# Surrogate-model predictions for real and hypothetical materials (not simulated directly)

At the ML-HSE06+SOC level, the GaAs/Zn0.5625Mg0.4375S0.125Se0.6875Te0.1875 heterojunction, pseudomorphic on GaAs0.9375P0.0625(001) (remark: this method failed a lab check) shows a conduction band offset ΔE_c (positive if lower in GaAs) of 0.23 eV.
At the ML-HSE06+SOC level, the Ga0.375Al0.625N/In0.0625Al0.625Ga0.3125N heterojunction, pseudomorphic on GaN(0001) (remark: this method failed a lab check) shows a conduction band offset ΔE_c (positive if lower in Al0.625Ga0.375N) of -0.22 eV.
At the ML-HSE06+SOC level, the Ga0.3125Al0.6875N/In0.125Al0.6875Ga0.1875N heterojunction, pseudomorphic on GaN(0001) (remark: this method failed a lab check) shows a conduction band offset ΔE_c (positive if lower in Al0.6875Ga0.3125N) of -0.44 eV.
According to ML-HSE06+SOC, In0.5625Al0.4375As0.5Sb0.5/InAs on AlP0.0625Sb0.9375(001) (remark: this method failed a lab check) has a conduction band offset ΔE_c (positive if lower in In0.5625Al0.4375As0.5Sb0.5) of -0.81 eV.
According to ML-HSE06+SOC, the In0.1875Al0.0625Ga0.75As/Al0.0625Ga0.9375As0.375Sb0.625 heterojunction, pseudomorphic on GaAs(001) (remark: this method failed a lab check) has a conduction band offset ΔE_c (positive if lower in In0.1875Al0.0625Ga0.75As) of 0.35 eV.
According to ML-HSE06+SOC, the GaSb/In0.4375Al0.5625As0.125Sb0.875 heterojunction, pseudomorphic on Cd0.5Mg0.5Te(001) (remark: this method failed a lab check) has a conduction band offset ΔE_c (positive if lower in GaSb) of 0.42 eV.
At the ML-HSE06+SOC level, GaSb/In0.125Al0.25Ga0.625As0.125Sb0.875 on GaSb(110) (remark: this method failed a lab check) shows a conduction band offset ΔE_c (positive if lower in GaSb) of 0.03 eV.
At the ML-HSE06+SOC level, the GaSb0.875As0.125/CdTe0.3125Se0.6875 heterojunction, pseudomorphic on In0.28Al0.72As(001) (remark: this method failed a lab check) shows a conduction band offset ΔE_c (positive if lower in GaAs0.125Sb0.875) of -0.67 eV.
According to ML-HSE06+SOC, the In0.3125Ga0.6875As0.125Sb0.875/In0.75Ga0.25As0.75Sb0.25 heterojunction, pseudomorphic on AlSb(110) (remark: this method failed a lab check) has a conduction band offset ΔE_c (positive if lower in In0.3125Ga0.6875As0.125Sb0.875) of -0.62 eV.
According to ML-HSE06+SOC, the In0.5Ga0.5As0.9375Sb0.0625/InP heterojunction, pseudomorphic on InAs(001) (remark: this method failed a lab check) has a conduction band offset ΔE_c (positive if lower in In0.5Ga0.5As0.9375Sb0.0625) of 0.39 eV.
At the ML-HSE06+SOC level, the Al0.4375In0.5625P/In0.5Ga0.5As0.625P0.375 heterojunction, pseudomorphic on In0.0625Al0.9375As(001) (remark: this method failed a lab check) shows a conduction band offset ΔE_c (positive if lower in In0.5625Al0.4375P) of -0.41 eV.
According to ML-HSE06+SOC, the ZnO/In0.3125Al0.1875Ga0.5N heterojunction, pseudomorphic on GaN(10−10) (remark: this method failed a lab check) has a conduction band offset ΔE_c (positive if lower in ZnO) of -0.21 eV.
At the ML-HSE06+SOC level, the AlP0.125As0.875/Al0.3125Ga0.6875As0.625P0.375 heterojunction, pseudomorphic on GaAs0.6875P0.3125(001) (remark: this method failed a lab check) shows a conduction band offset ΔE_c (positive if lower in AlAs0.875P0.125) of 0.34 eV.
According to ML-HSE06+SOC, the CdSe/Mg0.1875Cd0.8125Se heterojunction, pseudomorphic on GaSb(001) (remark: this method failed a lab check) has a conduction band offset ΔE_c (positive if lower in CdSe) of 0.22 eV.
At the ML-HSE06+SOC level, the GaSb0.1875As0.8125/Ga0.625In0.375As heterojunction, pseudomorphic on In0.125Al0.875As(001) (remark: this method failed a lab check) shows a conduction band offset ΔE_c (positive if lower in GaAs0.8125Sb0.1875) of -0.30 eV.
According to ML-HSE06+SOC, the GaP0.5625As0.4375/In0.6875Al0.125Ga0.1875As heterojunction, pseudomorphic on GaAs(001) (remark: this method failed a lab check) has a conduction band offset ΔE_c (positive if lower in GaAs0.4375P0.5625) of -0.62 eV.
According to ML-HSE06+SOC, the ZnSe0.8125S0.1875/Al0.25In0.75P heterojunction, pseudomorphic on Ge(110) (remark: this method failed a lab check) has a conduction band offset ΔE_c (positive if lower in ZnS0.1875Se0.8125) of 0.09 eV.
According to ML-HSE06+SOC, the Ga0.125Al0.875N/Mg0.125Cd0.125Zn0.75O heterojunction, pseudomorphic on GaN(10−10) (remark: this method failed a lab check) has a conduction band offset ΔE_c (positive if lower in Al0.875Ga0.125N) of -1.41 eV.
At the ML-HSE06+SOC level, the Ga0.9375In0.0625P/Al0.375In0.625P heterojunction, pseudomorphic on AlP0.375Sb0.625(110) (remark: this method failed a lab check) shows a conduction band offset ΔE_c (positive if lower in In0.0625Ga0.9375P) of 0.43 eV.
According to ML-HSE06+SOC, the GaP0.875As0.125/AlAs heterojunction, pseudomorphic on AlAs0.0625P0.9375(001) (remark: this method failed a lab check) has a conduction band offset ΔE_c (positive if lower in GaAs0.125P0.875) of -0.46 eV.
According to ML-HSE06+SOC, In0.1875Al0.125Ga0.6875As0.8125P0.1875/In0.75Ga0.25As0.875P0.125 on GaAs0.6875Sb0.3125(001) (remark: this method failed a lab check) has a conduction band offset ΔE_c (positive if lower in In0.1875Al0.125Ga0.6875As0.8125P0.1875) of -0.44 eV.
At the ML-HSE06+SOC level, the In0.1875Al0.8125As0.5625P0.4375/GaP0.25As0.75 heterojunction, pseudomorphic on GaAs(001) (remark: this method failed a lab check) shows a conduction band offset ΔE_c (positive if lower in In0.1875Al0.8125As0.5625P0.4375) of 0.07 eV.
According to ML-HSE06+SOC, the In0.5Al0.0625Ga0.4375As/Zn0.5625Cd0.4375Se0.625Te0.375 heterojunction, pseudomorphic on Si0.75Ge0.25(001) (remark: this method failed a lab check) has a conduction band offset ΔE_c (positive if lower in In0.5Al0.0625Ga0.4375As) of 0.23 eV.
According to ML-HSE06+SOC, the CdTe0.375Se0.625/MgS0.0625Se0.375Te0.5625 heterojunction, pseudomorphic on MgTe(001) (remark: this method failed a lab check) has a conduction band offset ΔE_c (positive if lower in CdSe0.625Te0.375) of 1.20 eV.